Output of a DFT surrogate:

EuNi2As2 in P4/nmm by ML-r2SCAN meta-GGA -> plasma frequency 3.22 eV
Ta3NbFe8 in R3m by ML-r2SCAN meta-GGA -> plasma frequency 3.19 eV